Machine-learning estimates, not calculations

Task: estimate the ML-estimated r2SCAN+rVV10 result for Fd-3m LaRu2(100) on I41/a CaWO4(001) (remark: this method failed a lab check: work of separation).
Answer: work of interfacial separation 1.47 J m-2

Task: estimate the ML-estimated r2SCAN+rVV10 result for LaMg2(111) [Fd-3m] on top of FePt(101) [P4/mmm].
Answer: work of interfacial separation 3.15 J m-2